Machine-learning estimates, not calculations

Formula  Functional  Work of separation [J/m²]
cubic Si(111) with a hexagonal ZnS(0001)A overlayer  surrogate r²SCAN+rVV10  1.6